Machine-learning estimates, not calculations

α-Al$_{2}$O$_{3}$, nearest-neighbor Sn$_{\mathrm{Al}}$–C$_{\mathrm{Al}}$ pair by surrogate DFT-HSE06 → complex binding energy (neutral defects, > 0 is attractive) 2.26 eV
InGaZnO4 [P2/m], K on Zn's site next to La on Ga's site, an ordered alloy by ML-DFT-HSE06 (remark: shallow levels aren't counted) → donor ionization energy (+1/0) 2.3 eV
wurtzite AlN, nearest-neighbor Ta$_{\mathrm{Al}}$–Mn$_{\mathrm{Al}}$ pair by ML-predicted DFT-HSE06 (remark: shallow levels aren't counted) → double donor level (+2/+1) above E$_{v}$ 1.19 eV
diamond cubic Si, nearest-neighbor Na$_{\mathrm{i}}$–Co$_{\mathrm{i}}$ pair by estimated DFT-HSE06 → complex binding energy (p-type limit, E$_{F}$ = E$_{v}$, > 0 is attractive) -0.28 eV
zinc-blende GaAs, nearest-neighbor Nb$_{\mathrm{Ga}}$–Be$_{\mathrm{Ga}}$ pair by ML-DFT-HSE06 → complex binding energy (p-type limit, E$_{F}$ = E$_{v}$, > 0 is attractive) 0.51 eV
baddeleyite (ZrO$_{2}$), nearest-neighbor Si$_{\mathrm{Zr}}$–Ge$_{\mathrm{Zr}}$ pair by ML-predicted DFT-HSE06 → complex binding energy ((Ge$_{\mathrm{Zr}}$-Si$_{\mathrm{Zr}}$)$^{-2}$ from Ge$_{\mathrm{Zr}}^{-2}$ + Si$_{\mathrm{Zr}}^{0}$, > 0 is attractive) 0.57 eV
4H-SiC, Ni interstitial paired with a vanadium dopant on a Si site by ML-estimated DFT-HSE06 → complex binding energy (E$_{F}$ = E$_{v}$ + E$_{g}$/2, > 0 is attractive) 0.79 eV
bixbyite In2O3 [Ia-3], Ca on In's site next to interstitial Na by ML-DFT-HSE06 (remark: shallow levels aren't counted) → donor level (+1/0) above E$_{v}$ 0.32 eV
rutile GeO2 [P42/mnm], K on Ge's site next to interstitial Li by ML-predicted DFT-HSE06 (remark: shallow levels aren't counted) → acceptor ionization energy (0/−1) 1.21 eV
polar orthorhombic HfO$_{2}$ [#29], nearest-neighbor Lu$_{\mathrm{Hf}}$–As$_{\mathrm{Hf}}$ pair by surrogate DFT-HSE06 → complex binding energy ((As$_{\mathrm{Hf}}$-Lu$_{\mathrm{Hf}}$)$^{0}$ from As$_{\mathrm{Hf}}^{+1}$ + Lu$_{\mathrm{Hf}}^{-1}$, > 0 is attractive) 0.37 eV
beta-Si$_{3}$N$_{4}$, nearest-neighbor Li$_{\mathrm{Si}}$–Fe$_{\mathrm{Si}}$ pair by estimated DFT-HSE06 → complex binding energy ((Fe$_{\mathrm{Si}}$-Li$_{\mathrm{Si}}$)$^{-1}$ from Fe$_{\mathrm{Si}}^{0}$ + Li$_{\mathrm{Si}}^{-1}$, > 0 is attractive) 0.92 eV
alpha-GaN, nearest-neighbor Ba$_{\mathrm{Ga}}$–As$_{\mathrm{N}}$ pair by ML-DFT-HSE06 → complex binding energy ((As$_{\mathrm{N}}$-Ba$_{\mathrm{Ga}}$)$^{+3}$ from As$_{\mathrm{N}}^{+1}$ + Ba$_{\mathrm{Ga}}^{+1}$ + h⁺, > 0 is attractive) 1.14 eV